Estimates, from a fitted model

Columns: ML-estimated effective mass [free electron masses]; ML-estimated shear modulus G [GPa]
NaLa2VO6: 5.5 42
Cd<sub>1.37</sub>Mg<sub>0.08</sub>In<sub>1.1</sub>Sn<sub>0.45</sub>O<sub>4</sub>: 0.202 54
Li4SnO3: 0.83 34
BiFeSeBr<sub>4</sub>: 2.99 8
Sn(Zn2S3)2: 0.253 26
magnesium chromium selenide MgCr<sub>2</sub>Se<sub>4</sub>: 0.486 27
aluminum gallium nitride Al<sub>0.61</sub>Ga<sub>0.39</sub>N: 0.309 120
Ge<sub>0.04</sub>Si<sub>0.96</sub>: 0.299 61